{"compound": "Sb(0001)/LiF(001)", "method": "ML-r2SCAN+rVV10 with HSE06 band edges", "electron barrier [eV]": 6.32}
{"compound": "Be(0001)/LiNbO3(11−20)", "method": "ML-r2SCAN+rVV10 with HSE06 band edges", "electron barrier [eV]": 0.80}